Estimates, from a fitted model

# ML-estimated atomic volume Ω [Å³]; ML-estimated enthalpy of formation [eV/atom]; ML-estimated bulk modulus [GPa]
Os2Br8O 28 -0.42 14.1
IrY2LiO6 11.4 -2.64 132
ZnK8Co10 29 0.18 20.5
Te2IrF6 16.7 -1.61 31.2
RbCr2.8Ni0.2O8 15.8 -1.89 28.5
FeCa4SbO 24 -1.35 55
H16PbC6Br4N1.9O0.1 12.7 -0.21 12.0
Sm3Sb4P7 23 -0.72 64
Hf7As4 19.1 -0.97 138
FeKSi2O6 13.1 -2.66 70
GaCuSe1.6S0.4 21 -0.60 73
LaScSi 25 -0.74 63
In2Mn3Ce3As3O6 17.0 -2.08 82
HgCr3V7Na3O24 13.2 -2.30 66
Bi2ZnBa4 40 -0.84 26.0
Fe2GeH4O6 (space group Pca21) 9.0 -1.42 85
NbEuLiKO5 13.5 -2.93 87
La3S2 28 -1.87 66
PdSn2Tm 22 -0.77 90
AlBaAsO 22 -2.04 65
B0.4P0.6 13.6 -0.35 90
ScCaSi (space group P-62m) 23 -0.70 62
Y2Ca2H2OF10 11.7 -3.69 75
Sr3Ge2As0.2P3.8 25 -0.89 51
CuC6ON2H6Br 11.5 -0.13 13.9
ErRbGeS4 26 -1.47 27.6
Ba2O3C2 17.5 -2.08 53
Ba2TaGaO6 13.2 -3.10 164
Se0.92S0.08 27 0.02 14.7
HoCPd3 14.6 -0.58 152
MnBiBrN2 18.0 -0.22 55
SrNaBO3 12.4 -2.84 73